{"formula": "Ir₃MgY₄", "sg": "No. 123", "xc": "ML-r2SCAN", "universal anisotropic index": 0.44}
{"formula": "La₆Os₂Zn", "sg": "No. 12", "xc": "ML-r2SCAN", "universal anisotropic index": 0.93}
{"formula": "As₂Ba₂Cu₂O", "sg": "No. 139", "xc": "ML-r²SCAN+rVV10", "universal anisotropic index": 0.59}
{"formula": "Pd₂Ra₂Si", "sg": "No. 43", "xc": "ML-r2SCAN", "universal anisotropic index": 0.54}
{"formula": "IrPd₂Y₃Zn₃", "sg": "No. 189", "xc": "ML-r2SCAN", "universal anisotropic index": 0.282}
{"formula": "B₁₇Ca₂Sc₂Ta₆", "sg": "No. 33", "xc": "ML-r2SCAN", "universal anisotropic index": 0.128}
{"formula": "Ag₂CaZn₅", "sg": "No. 71", "xc": "ML-r2SCAN", "universal anisotropic index": 2.55}
{"formula": "C₈H₂₀AlVO", "sg": "No. 2", "xc": "ML-r²SCAN+rVV10", "universal anisotropic index": 1.73}
{"formula": "GaLaSi₂", "sg": "No. 38", "xc": "ML-r2SCAN", "universal anisotropic index": 0.43}
{"formula": "Br₄CdCl₄Ga₂", "sg": "No. 12", "xc": "ML-r²SCAN+rVV10", "universal anisotropic index": 1.30}
{"formula": "Cr₂MnO₆Ti", "sg": "No. 146", "xc": "ML-r²SCAN+U", "universal anisotropic index": 0.103}
{"formula": "Np₃Rb₄S₈Sc", "sg": "No. 166", "xc": "ML-r²SCAN+rVV10", "universal anisotropic index": 0.77}
{"formula": "Ca₂MnN₃", "sg": "No. 64", "xc": "ML-r2SCAN", "universal anisotropic index": 0.59}
{"formula": "Ta5Bi3", "sg": "P4/mmm", "xc": "ML-r2SCAN", "universal anisotropic index": 5.4}
{"formula": "As₄Cr₅Se₁₀Ti₂", "sg": "No. 163", "xc": "ML-r2SCAN", "universal anisotropic index": 0.30}
{"formula": "Ag₄Mg₄Sr₃", "sg": "No. 71", "xc": "ML-r2SCAN", "universal anisotropic index": 0.85}